orthorhombic Ir8RuGe2 (space group No. 71) was studied in ML-r2SCAN meta-GGA, where its predicted band gap E_g equals 0.00 eV. hexagonal TbIrAl (space group No. 189) was studied in ML-r2SCAN meta-GGA (remark: 4f levels left out), where its predicted band gap E_g equals 0.00 eV. amorphous Ge18As7S75 was studied in ML-r2SCAN+D3 (remark: a learned potential made the glass), where its formation energy equals -0.14 eV per atom. Neutral V_O in monoclinic CaZnGe2O6 (space group No. 15) (O-rich) was studied in ML-r2SCAN meta-GGA, where its ΔE_f equals 3.53 eV. The (0001) facet of trigonal Cs2Ga2In2O7 (space group No. 162) was studied in ML-r2SCAN meta-GGA, where its ionization energy equals 3.57 eV. The (111) surface of Sr2CuScSi2 (space group Fmmm) was studied in ML-DFT (PBEsol), where its vacuum work function equals 2.75 eV. Mo and N on each other's sites in Mo2N (space group Pmm2) (charge: 0) was studied in ML-r2SCAN meta-GGA, where its swap energy ΔE_swap for two nearby atoms equals 8.82 eV. Within ML-r2SCAN with HSE06's shift, non-crystalline Zr0.64Sn0.26Si0.05Al0.05O1.11N0.57 (remark: a learned potential made the glass; this method failed a lab check) is found to have a predicted optical gap E_opt from Tauc extrapolation of 3.13 eV. Mg and Rh on each other's sites in Mg3Rh2Zn4 (space group C2/m) (charge: 0) was studied in ML-r2SCAN meta-GGA, where its swap energy ΔE_swap for two nearby atoms equals 0.90 eV. Within ML-r2SCAN+rVV10, monoclinic USe2(C2Se4)·3H2O (space group No. 14) is found to have a compression modulus of 17.3 GPa. Within ML-r2SCAN+rVV10, MgTiO3 (10−14) with a Na (110) overlayer (remark: this method failed a lab check) is found to have a reversible work per unit area to separate the interface into two free surfaces of 0.70 J/m². Within ML-HSE06 hybrid DFT, Fe_Eu in orthorhombic EuBr2 (space group No. 62) (remark: further charges may be stable) is found to have a (0/1-) level relative to the valence band maximum of 2.54 eV. Within ML-r2SCAN with HSE06 band edges, Cl on O's site in SrSiO3 (space group Pm-3m) (remark: further charges may be stable) is found to have a (1+/0) level relative to the valence band maximum of 4.74 eV. Within ML-r2SCAN+rVV10, amorphous Zn31In28Ga23Al18 oxide (remark: a learned potential made the glass) is found to have a mass density (ρ) of 5.45 g/cc. Within ML-r2SCAN+U, tetragonal MgSc2O4 (space group No. 91) is found to have a formation enthalpy of -3.63 eV per atom. Within an ML model of the study of adsorption in HSE06 (starting from r2SCAN's structures), the (0001) facet of trigonal Li3TmP2 (space group No. 164) is found to have a HSE06 adsorption energy of N of 1.38 eV. The (010) surface of Na2Si2SnS4O3 (space group Cmm2) was studied in ML-r2SCAN+rVV10, where its ionization energy equals 5.68 eV. The (21-34) surface of SrCaO2 (space group R-3m) (from the bulk band edges) was studied in ML-HSE06 hybrid DFT, where its ionization energy equals 4.56 eV. orthorhombic La2GeAs2O2 (space group No. 25) was studied in ML-r2SCANh, where its formation enthalpy equals -2.21 eV per atom. Within ML-HSE06 hybrid DFT, monoclinic CsIBr4 (space group No. 15) is found to have a predicted band gap E_g of 2.92 eV. Within ML-r2SCAN meta-GGA, the (211) facet of orthorhombic LiMgMnO4 (space group No. 74) is found to have a specific surface energy of 1.02 J/m². Within ML-r2SCAN+rVV10, amorphous Ge14Sb18Se68 (remark: a learned potential made the glass) is found to have a formation energy of -0.16 eV per atom. Within ML-r2SCAN+rVV10, non-crystalline La0.86Si0.14O1.22N0.23 (remark: a learned potential made the glass) is found to have a Young's modulus (Y) of 78 GPa. cubic Ag6O(MoO4)2 (space group No. 225) was studied in ML-r2SCAN meta-GGA, where its electronic dielectric permittivity ε_el (r2SCAN meta-GGA) equals 5.06. Within ML-r2SCAN+rVV10, orthorhombic Sn3SbTe2 (space group No. 71) is found to have a formation enthalpy of -0.16 eV per atom. Within an ML model of a learned potential, amorphous Ge45As18Te37 is found to have a mass density (ρ) of 5.23 g/cc. Within ML-r2SCAN meta-GGA, orthorhombic ordered K0.5Na0.5C (space group No. 62) is found to have an average lattice thermal conductivity κ_L at room temperature without isotope scattering (Boltzmann transport equation, r2SCAN) of 1.98 W m-1 K-1. orthorhombic Cd3Sn2Bi2 (space group No. 71) was studied in ML-r2SCAN+rVV10, where its predicted band gap E_g equals 0.00 eV. the GaSb/GaAsSb (Sb fraction 0.5) heterojunction on InAs(001) was studied in ML-HSE06 + SOC (remark: this method failed a lab check), where its CBO (GaAs0.5Sb0.5 − GaSb) equals -0.44 eV. monolayer HfSe2 in contact with Y (0001) was studied in ML-r2SCAN+rVV10 with HSE06 band edges (remark: this method failed a lab check), where its φ_Bn equals 0.17 eV. Within ML-r2SCAN+rVV10, Na2H3IO6 (space group P63/mmc) is found to have a CBM effective mass of 0.66 mₑ. Au3Cu on top of Ge (111) was studied in ML-r2SCAN with HSE06 band edges (remark: this method failed a lab check), where its φ_Bn equals 0.69 eV.